# ML estimates for possibly hypothetical materials

LaRu2CP (Cmcm) / ML-r²SCAN / lowest of the three principal unscreened plasma energies: 2.41 eV
Ir3Zr3SiB2 (P-62m) / ML-r²SCAN / lowest of the three principal unscreened plasma energies: 1.77 eV
LaSRhSbGe (P4/nmm) / ML-r²SCAN / lowest of the three principal unscreened plasma energies: 1.38 eV
Ca-Zn-Fe compound Ca3Zn2Fe2 (Cmmm) / ML-r²SCAN / lowest of the three principal unscreened plasma energies: 2.46 eV